Surrogate-model predictions for materials that may not exist

PtRu8 [C2/c]
functional: ML-r²SCAN
G: 205 GPa

Si12H14Cl2NiO4 [C2/c]
functional: ML-r2SCAN+rVV10
G: 6.4 GPa